Source of all values: a machine-learned model estimating the named method's output, not calculations or measurements. Some random noise has been added.

Note on an interstitial W atom at the interface that Si(001) forms with TiSe (remark: an idealized interface): interface segregation energy with ML-predicted r2SCAN is -1.8 eV.
Estimated segregation energy (negative when the best interface site is more stable than a site inside the semiconductor) for the Mn_i defect at the plane of contact between TiB (relaxed from COD 9008946) and Si(110) (remark: an idealized interface) (ML-predicted r2SCAN): -1.92 eV.
ML-predicted r2SCAN puts the segregation energy (final minus initial energy as the dopant leaves the semiconductor interior for the best interface site) for the Ti interstitial at the interface of NiSi on Ge(111) (remark: an idealized interface) at -2.7 eV.
The ML-predicted r2SCAN prediction for the segregation energy (minimum dopant energy over interface sites minus its energy within the semiconductor) of a substitutional Ga atom placed at the ScRu-on-Si(001) interface (remark: an idealized interface) is -0.6 eV.
This section concerns substitutional Be on the Si site at the plane of contact between Y2Au (relaxed from COD 2018284) and Si(001) (remark: an idealized interface), whose dopant segregation energy in ML-predicted r2SCAN is -1.9 eV.
We report the ML-predicted r2SCAN best-site segregation energy (interface minus semiconductor interior) for Fe at an interstitial site at an interface site in the amorphous Tm0.9Zn0.1O1.45/Ge(001) stack (remark: an idealized interface; a learned potential made the glass) as -4.2 eV.
For the segregation energy (minimum dopant energy over interface sites minus its energy within the semiconductor) of the ZrPt3/Si(111) heterointerface hosting the Sn-on-Si substitution (remark: an idealized interface), ML-predicted r2SCAN yields -0.63 eV.
At the ML-predicted r2SCAN level, the segregation energy for an interstitial Au atom at an interface site in the Ga/Si(110) stack (remark: an idealized interface) is -3.0 eV.
In the case of an extra W atom between lattice sites at the interface of amorphous Al0.6Nd0.4O1.5 on Si(001) (remark: an idealized interface; a learned potential made the glass), the segregation energy (best interface site versus semiconductor bulk, negative values favour pile-up) from ML-predicted r2SCAN is -0.2 eV.
